Approximate values: calculated results with some random noise added.

For a system consisting of a HfSe$_{2}$/PtTeSe van der Waals heterostructure, the approximate r2SCAN+rVV10 with HSE06 band edges electron barrier from the lower sheet into the upper is -0.2 eV.
Approximate r2SCAN+rVV10 with HSE06 band edges predicts the electron barrier from the lower sheet into the upper for WSe2 on CdI2 to be about -0.01 eV.
At the approximate r2SCAN+rVV10 with HSE06 band edges level, the electron barrier from the lower sheet into the upper for a CdPSe$_{3}$/PtTeSe van der Waals heterostructure is about 0.47 eV.
The value we adopt for the approximate r2SCAN+rVV10 with HSE06 band edges electron barrier from the lower sheet into the upper of a MoSeS/SnSe$_{2}$ van der Waals heterostructure is about 0.40 eV.
Our approximate r2SCAN+rVV10 with HSE06 band edges estimate of the electron barrier from the lower sheet into the upper for a GaSe/MgPSe$_{3}$ van der Waals heterostructure is 0.7 eV.
For the electron barrier from the lower sheet into the upper of a MoTeS/PtTeS van der Waals heterostructure, approximate r2SCAN+rVV10 with HSE06 band edges yields about -0.1 eV.
